Surrogate-model predictions

Within estimated HSE06, a complex of W replacing a Hf atom and a Hf atom at an interstitial site in monoclinic HfO2 (space group P21/c) is found to have a binding energy (positive if they attract) (W_Hf(+1) + Hf_i(+4) → W_Hf–Hf_i(+5)) of -0.49 eV.
Within ML-predicted HSE06, the Sn_Al substitutional defect and a vacancy on the O sublattice side by side in α-Al2O3 is found to have an energy lowering upon pairing, Sn_Al(-1) + v_O(-1) → Sn_Al–v_O(-2) of 2.45 eV.
Within surrogate HSE06, a single N interstitial with an extra H atom between lattice sites as its nearest neighbour in zinc-blende CdTe is found to have a complex binding energy, H_i(+1) + N_i(-1) → H_i–N_i(0) of 1.41 eV.
Within ML-estimated HSE06, Cd on Al's site next to Y on Al's site in wurtzite AlN is found to have a Fermi-level-dependent binding energy at mid-gap of -0.01 eV.